Estimates from a network trained on simulations for possibly hypothetical materials (not first-principles results).

With ML-r²SCAN, we obtain for NaRuF6 (space group R-3) a lead of parallel spins over the best other order of -2 meV per magnetic atom.
Calculations on In6NiAgO12 (space group Pca21) with ML-GW (G0W0@r2SCAN) yield an estimated least direct gap of 1.1 eV.